Surrogate-model predictions

formula & symmetry & case & functional & remark & result \\
\hline
θ-Al₂O₃ & - & Cr diffusing interstitially, q = +2 & ML-estimated r²SCAN & - & migration barrier 0.75 eV \\
Si & - & Crᵢ–Mnᵢ complex & ML-predicted HSE06 & shallow levels aren't counted & ε(2+/+) − Ev 0.37 eV \\
orthorhombic YF₃ & - & Au diffusing interstitially, q = +3 & surrogate HSE06 & - & migration barrier 2.14 eV \\
GaAs & - & S_As–Clᵢ complex & surrogate HSE06 & - & pair binding energy (n-type limit, EF = Ec, isolated defects minus complex) 0.75 eV \\
2H-MoS₂ & P6₃/mmc, hexagonal & Cl_S–Cuᵢ complex & estimated HSE06 & shallow levels aren't counted & ε(0/-) − Ev 1.42 eV \\
HfZrO4 & Pc & B on Zr's site next to Si on Hf's site, an ordered alloy & ML-HSE06 & - & pair binding energy (B_Zr[2-] + Si_Hf[2-] -> (B_Zr-Si_Hf)[4-], isolated defects minus complex) 0.25 eV \\
beta-Ga₂O₃ & C2/m, monoclinic & Mo_Ga–Se_O complex & ML-HSE06 & shallow levels aren't counted & ε(+/0) − Ev 3.08 eV \\
monoclinic HfO₂ & P2₁/c, monoclinic & Sn replacing Hf complexed with the vanadium interstitial & ML-HSE06 & - & pair binding energy (Sn_Hf[2-] + vanadiumᵢ[-] -> (Sn_Hf-vanadiumᵢ)[3-], isolated defects minus complex) 0.21 eV \\